Surrogate-model predictions

crystal, theory, remark, work of separation [J/m²]
tetragonal Ba2Nb5O9(001) with a bcc W(110) overlayer, ML-predicted r2SCAN+rVV10, -, 1.95
I4/mcm W2B(001) on P-3m1 Co2AlSi2(01-11), ML-predicted r2SCAN+rVV10, -, 4.87
Pmmn Cu3Al(001) on I41md NbAs(001), ML-predicted r2SCAN+rVV10, -, 3.78
antiperovskite Sr3BiN(110) with a tetragonal NiSi3P4(100) overlayer, ML-predicted r2SCAN+rVV10, -, 0.86
hexagonal Hf(0001) with a hexagonal LaZn5(0001) overlayer, ML-predicted r2SCAN+rVV10, -, 3.89
P-43m Cu3TaSe4(110) on F-43m BeS(110), ML-predicted r2SCAN+rVV10, -, 0.46
R-3c LaCuO3(11-20) on Cmc21 Cs2Se3(010), ML-predicted r2SCAN+rVV10, this method failed a lab check: work of separation, 0.51
Ir(001) deposited on NaCl(001), ML-predicted r2SCAN+rVV10, this method failed a lab check: a work of adhesion's change between two substrates, 0.55
I41md TaP(103) on Fddd RuAl2(001), ML-predicted r2SCAN+rVV10, this method failed a lab check: work of separation, 2.8
Rh(001) deposited on W2C(101), ML-predicted r2SCAN+rVV10, "this method has passed no lab check, and failed one on pairs that react", 5.13
Ga(010) deposited on PbO(001), ML-predicted r2SCAN+rVV10, this method failed a lab check: a work of adhesion's change between two substrates, 0.43
C15 NdPt2(110) with a hexagonal Zr5Ge3(10-10) overlayer, ML-predicted r2SCAN+rVV10, -, 4.06